Learned estimates of DFT results for real and hypothetical materials:

According to ML-r²SCAN, hexagonal Sn3Ta2Pt3 [P6_3/mcm] has a bulk modulus B_0 of 162 GPa.
According to ML-r²SCAN with hybrid band edges, a GaN channel with an amorphous B0.8La0.2O1.5 dielectric (remark: a learned potential made the glass; this method failed a lab check) has a ΔE_c (insulator relative to the semiconductor) of 3.8 eV.
According to an ML model of a dielectric-dependent hybrid+SOC, the KNbO3–PbTiO3 heterointerface on PrScO3(001) (remark: this method failed a lab check) has a CBM of the second layer relative to the first layer of 0.4 eV.
According to ML-r²SCAN, tetragonal Ta4Nb14V [P4/mmm] has a direction-averaged coefficient of linear thermal expansion (CLTE) at 300 K of 7 ppm/K.